Machine-learning estimates, not calculations

## monoclinic HfO2, Si on the O site beside N on the O site
ML-estimated HSE06 results
fixed-charge binding energy for N_O(-1) + Si_O(+2) → N_O–Si_O(+1): 2.33 eV

## diamond cubic Si (Fd-3m), O on Si's site next to interstitial vanadium (V, which isn't a vacancy)
ML-predicted HSE06 results
binding energy (positive if they attract) (O_Si(0) + vanadium_i(0) → O_Si–vanadium_i(0)): 2.24 eV

## wurtzite ZnO, Sc_Zn-V_O complex
estimated HSE06 results
defect-pair binding energy for Sc_Zn(+1) + v_O(0) → Sc_Zn–v_O(+1): -0.37 eV

## Hf0.5Zr0.5O2 in hafnia's polar orthorhombic form, with Hf and Zr in alternate (001) planes, complex of substitutional Cu on the Hf sublattice and Lu at a Zr site
surrogate HSE06 results
binding energy (positive if they attract) (Cu_Hf(+1) + Lu_Zr(-1) → Cu_Hf–Lu_Zr(0)): 0.94 eV

## CdTe (F-43m), fluorine migration by the interstitial mechanism, zinc-blende, charge +1
ML-estimated r2SCAN results
rate-limiting migration barrier: 0.75 eV

## rock-salt MgO, nearest-neighbor pair of a Cr_i interstitial and Mg substituting for O
surrogate HSE06 results
remark: shallow levels aren't counted
+3/+2 thermodynamic level (from VBM): 2.91 eV

## corundum (Al2O3), one Sr atom in place of a host Al atom in the first coordination shell of N substituting for O
surrogate HSE06 results
binding energy (positive if they attract) (N_O(+2) + Sr_Al(0) → N_O–Sr_Al(+2)): 3.13 eV

## ZnS (F-43m), Br migration by the interstitial mechanism, zinc-blende, charge +1
surrogate HSE06 results
energy barrier for diffusion (excluding formation): 0.71 eV

## Sc2O3 (Ia-3), Mn atom at an interstitial site in charge state +1, bixbyite
surrogate r2SCAN results
kinetic barrier to long-range diffusion: 0.98 eV

## alpha-SnO (P4/nmm), Ge_Sn-V_O complex
surrogate HSE06 results
binding energy of the complex formed via Ge_Sn(0) + v_O(0) → Ge_Sn–v_O(0): 0.13 eV

## rutile SnO2, Na-on-Sn substitution with Ca occupying one Sn site as its nearest neighbour
ML-predicted HSE06 results
binding energy (attraction positive) for Ca_Sn(0) + Na_Sn(-1) → Ca_Sn–Na_Sn(-1): 1.94 eV

## ZrSiO4, Hf_i carrying total charge +2, zircon-type
ML-r2SCAN results
migration barrier: 0.51 eV